Rough figures, taken from calculations and perturbed at random

Formula, Symmetry, Case, Method, Remark, Result
zinc-blende GaP, -, S_P substitution paired with a vacant gallium site, approximate HSE06, at or just beyond a band edge in HSE06, thermodynamic charge transition level (+1/0) from the valence band 0.18 eV
tetragonal SrTiO3, -, magnesium substituting for titanium beside a Mg_Ti substitution, approximate HSE06, "sensitive to the host's soft mode; the perfect host can distort, which the reference lacks; the host may rearrange around Mg_Ti–Mg_Ti(0); the host may rearrange around Mg_Ti(0)", charge-neutral pair binding energy -0.07 eV
bulk 2H-MoS2, -, F_S substitution paired with Ti replacing a Mo atom, approximate HSE06, -, charge-neutral pair binding energy 1.58 eV
wurtzite GaN, -, substitutional germanium on the gallium sublattice paired with zinc on the gallium site, approximate HSE06, -, equilibrium binding energy at the valence band's top -0.05 eV
cubic Y2O3, Ia-3, Zr_Y-V_O pair, approximate HSE06, -, thermodynamic charge transition level (+2/+1) from the valence band 3.73 eV
cubic GaAs, -, In on the Ga sublattice directly beside one Ga atom in place of a host As atom, approximate HSE06, -, position of the +1/0 level above the VBM 0.3 eV
silicon, -, Ga on Si's site next to interstitial Ni, approximate HSE06, -, binding energy for Ga_Si(-1) + Ni_i(0) + h⁺ → Ga_Si–Ni_i(0) 1.06 eV
HfZrO4, Pc, "C_O substitution paired with a La atom occupying a Hf site, an ordered alloy", approximate HSE06, -, binding energy (positive if they attract) (between neutral defects) 3.7 eV
ZnTe, F-43m, complex of a single P atom replacing Te and the Zn monovacancy at nearest-neighbour separation, approximate HSE06, the host may rearrange around P_Te–v_Zn(+1); P_Te–v_Zn can rearrange into a lower defect, +1/-1 transition level relative to the CBM (downward) 1.11 eV
Ge, -, "interstitially diffusing Fe [0], diamond-cubic, unpaired electrons: 2", approximate r2SCAN, "The search reached its limit of time before it had tried every likely hop, so a lower path is likelier than usual; By the program's test, r2SCAN's top is a crossing of two electronic states, and not a smooth saddle", rate-limiting migration barrier (in all three dimensions) 0.05 eV
NiSi, Pnma, "W on the Ni site paired with a Ni vacancy, orthorhombic", approximate r2SCAN, -, migration enthalpy (along [0 1 0]) 2.25 eV
monoclinic Ga2O3, -, C at a site normally held by O and a single Zn atom replacing Ga side by side, approximate HSE06, the host may rearrange around C_O–Zn_Ga(+5); C_O–Zn_Ga(+5) may not be converged, +5/+3 charge-state transition energy above the VBM 1.96 eV